According to ML-DFT-r2SCAN, Y$_2$SnTe$_4$ (Imma) has an estimated bandgap of 0.9 eV.
At the ML-r²SCANh level, Mg$_2$HgZnS$_4$ (Pmn2$_1$) shows a high-frequency dielectric constant of 4.7.
According to ML-DFT-HSE06, Ba$_3$Ca$_2$Cd$_5$Si$_5$ (R$\bar{3}$m) has an estimated bandgap of 0.0 eV.
According to ML-r²SCAN+rVV10, MgBe$_7$Se$_8$ (C2) has a bulk modulus B of 76 GPa.
According to ML-DFT-r2SCAN, Ti$_5$Ge$_3$/CdSe(000$\bar{1}$) has an energy per unit interface area of -0.1 J/m².
At the ML-r²SCAN+rVV10 level, SrAlSiN$_3$ (P2$_1$) shows a m$_h$* of 1.5 m_0.
According to ML-r²SCAN with HSE06 band edges, PdAs$_2$/ZnO(10$\bar{1}$0) (remark: this method failed a lab check) has an n-type Schottky barrier of 0.3 eV.
According to ML-r²SCAN+U on a learned potential's paths, $\mathrm{V_{La}}$ migration in LaRuTe$_3$ (Pnma) (ion charge: 3, path: the easiest) has a diffusion barrier of 2.3 eV.
At the ML-DFT-r2SCAN level, a (11$\bar{2}$0) slab of CaZrTc$_4$ (P6$_3$mc) shows a surface energy per unit area of 2.1 J/m².
According to ML-r²SCAN with HSE06 band edges, a $\mathrm{Mn_{Zn}}$ center in Ag$_2$ZnSnS$_4$ (I$\bar{4}$) (remark: further charges may be stable) has a trap level E$_t$ − E$_v$ (+1/0) of 0.2 eV.
According to ML-DFT-r2SCAN, a neutral $\mathrm{V_{Y}}$ center in EuY$_3$Zn$_4$O$_{10}$ (Pc) (Y-rich limit) has a defect formation enthalpy ΔH$_f$ of 11.7 eV.
At the ML-r²SCAN+rVV10 level, the cubic ScAl$_3$(100)/hexagonal TaB$_2$(10$\bar{1}$2) interface (remark: this method failed a lab check) shows an ideal work of separation of 3.4 J/m².